Compound, Symmetry, Method, Mean sound speed [km/s]
Y2AuZn3Ga4, #115, ML-r2SCAN, 2.58
Sr2AgZn3Ge4, #115, ML-r2SCAN, 2.52
MoTaB4, #191, ML-r2SCAN, 5.11
TiCuIr2Mg2, Pm, ML-r2SCAN, 2.77
CaLaMgZn, #99, ML-r2SCAN, 2.50
Mg10Sc5TaZn8, #1, ML-r2SCAN, 3.16
NbOI2, C2, ML-r2SCAN+rVV10, 2.18
SrMg6Cd2Se9, #131, ML-r2SCAN, 2.59
GaAlSb2, #115, ML-r2SCAN+rVV10, 2.90
Ba2O3, #143, ML-r2SCAN+rVV10, 2.41
La6Ti2Sn4O21, I-4, ML-r2SCAN, 3.59
YIn5Al2, #139, ML-r2SCAN, 1.92
TiMo2Zn, Ama2, ML-r2SCAN, 3.42
Al6In7Ag14F3, Pm, ML-r2SCAN, 1.92
RbLiMg2O3, P42/mnm, ML-r2SCAN, 3.89
NaInSi4O10, #13, ML-r2SCAN, 4.16